Rough figures, taken from calculations and perturbed at random

monoclinic HfO<sub>2</sub>, Nb-on-Hf substitution paired with a C-on-O substitution (Nb<sub>Hf</sub>–C<sub>O</sub>) / approximate hybrid DFT (HSE06) / binding energy for C<sub>O</sub>′′ + Nb<sub>Hf</sub>′ ⇌ (C<sub>O</sub>–Nb<sub>Hf</sub>)′′′ (energy released on pairing): -0.55 eV